Surrogate-model predictions

When I4/mmm Pt2Si(100) on P4/nmm CuMnAs(001) is calculated with ML-r2SCAN+rVV10, the ideal work of separation (W_sep) is 3.3 J m⁻².
When monoclinic MoO₂(10-1) on a tetragonal Sr₄P₂O(101) substrate is calculated with ML-r2SCAN+rVV10 (remark: this method failed a lab check: work of separation), the ideal work of separation (W_sep) is 1.2 J m⁻².